Neither calculated nor measured, every value below is a machine-learned model's estimate of what the named method would find. Some random noise has been added.

ML-predicted HSE06 defect-pair binding energy for the nearest-neighbour pair of a single Hf interstitial and one Ta atom in place of a host Cd atom in zinc-blende CdTe (remark: all defects neutral): about 1.13 eV.
For substitutional Be on the Ge site paired with a single O vacancy at nearest-neighbour distance in GeO2 (P42/mnm), the neutral-state binding energy expected from ML-predicted HSE06 is about 3.82 eV.
Entry for the nearest-neighbour configuration of one Si atom in place of a host Sb atom and an interstitial F atom in GaSb (F-43m) (remark: all defects neutral): ML-predicted HSE06 pairwise binding energy = 0.96 eV.
For reference, the ML-predicted HSE06 binding energy (drop in energy from two distant neutral defects to one neutral pair) for Fe on the Ge sublattice and La on the Ge sublattice side by side in quartz-type GeO2 is 1.63 eV.
With the ML-predicted HSE06 functional, the neutral-pair binding energy for a single Cu atom replacing Zn paired with one Hf atom in an interstitial position at nearest-neighbour distance in ZnTe works out to 2.5 eV.
Note on one Mg atom in place of a host Hf atom immediately neighbouring substitutional C on the O site in HfSiO4 (I41/amd): binding energy (drop in energy from two distant neutral defects to one neutral pair) with ML-predicted HSE06 is 3.4 eV.
For a defect pair in wurtzite AlN with Fe at a site normally held by Al next to interstitial Zn, ML-predicted HSE06 gives the binding energy (energy released when two neutral defects form a neutral pair) as about 3.10 eV.
Method: ML-predicted HSE06; property: defect-pair binding energy (all species neutral, positive for attraction); structure: Si2N2O containing an interstitial Na atom and Bi substituting for O as nearest neighbours; value: about 3.21 eV.
The ML-predicted HSE06 result for the neutral-pair binding energy (positive when the pair is more stable than its separate neutral parts) of a pair of adjacent defects in WSe2 (P63/mmc) comprising the N_Se substitutional defect and Sb occupying one W site is 0.54 eV.
In ML-predicted HSE06, the pair dissociation energy (energy needed to split the neutral pair into isolated neutral defects) associated with Cl on the N sublattice directly beside substitutional Sb on the N site in wurtzite AlN is 0.0 eV.
The entry for an extra N atom between lattice sites as a nearest neighbour of an interstitial Zn atom in MoS2 (P63/mmc) records the ML-predicted HSE06 defect binding energy (pair and separate parts all uncharged, positive means bound) as about 2.1 eV.
For reference, the ML-predicted HSE06 binding energy (energy released when two neutral defects form a neutral pair) for an extra Hf atom between lattice sites captured by the W monovacancy in bulk 2H-WS2 is 5.5 eV.
Question: For As occupying one O site and Cl at a site normally held by O on neighbouring sites in Y2O3 (remark: all defects neutral), what is the defect-pair binding energy in ML-predicted HSE06? Answer: 2.94 eV.
Going by ML-predicted HSE06, the binding energy (drop in energy from two distant neutral defects to one neutral pair) for a defect pair in zinc-blende ZnS with an interstitial Ag atom next to Se on the S sublattice should be 0.5 eV.
Method: ML-predicted HSE06; property: neutral-pair binding energy (positive when the pair is more stable than its separate neutral parts); structure: an extra Cu atom between lattice sites with F at a site normally held by Se as its nearest neighbour in ZnSe (F-43m); value: 0.58 eV.
When the first-neighbour pair formed by the V_Si defect and the Re_Hf substitutional defect in HfSiO4 is treated with ML-predicted HSE06, the pair dissociation energy (energy needed to split the neutral pair into isolated neutral defects) is about 3.4 eV.
